Values estimated by a neural network for materials that may not exist

Compound	Space group	Method	Result
hexagonal ordered ZnGa₆Te₄.₅SeS₁.₅	P6₃/mmc	ML-DFT (r2SCAN)	electronic permittivity 7.95
tetragonal Ca₄As₂S	I4̄2d	ML-hybrid DFT (HSE06)	electronic permittivity 7.05
CdZn3Se4	P-43m	ML-hybrid DFT (HSE06)	electronic permittivity 6.08
orthorhombic ZnAg₄P₁₂	Amm2	ML-DFT (r2SCAN)	electronic permittivity by r2SCAN 11.6
hexagonal LuO₃H₃	P6₃/m	ML-hybrid DFT (HSE06)	electronic permittivity 3.05
hexagonal Hg₃SbSe₄Br	P6₃mc	ML-hybrid DFT (HSE06)	electronic permittivity 7.49
triclinic Al₁₇O₂₁As₃	P1	ML-r2SCANh	electronic permittivity 3.38
Tb3O4F	C2/m	ML-r2SCAN0	electronic permittivity 3.35